formula & symmetry & functional & RMS Fermi velocity [×10⁵ m/s] \\
\hline
intermetallic ZnPd$_{6}$Pt & P4/mmm & ML-r2SCAN & 3.3 \\